# Values estimated by a neural network for materials that may not exist (not calculations)

amorphous Zr0.6Ti0.31Al0.09O1.96
functional: ML-r²SCAN+rVV10
remark: a learned potential made the glass
Young's modulus of elasticity: 136 GPa

ScPt3(100) grown on WC(10-10)
functional: ML-r²SCAN+rVV10
remark: this method failed a lab check
W_sep: 4.6 J m⁻²

Ba2Y2CoCuSb12 (P-31m)
functional: ML-r2SCAN
shear modulus μ: 23 GPa

trigonal hafnium carbonate (P-3)
functional: ML-r²SCAN+rVV10
effective mass of a hole (m*h): 4 m0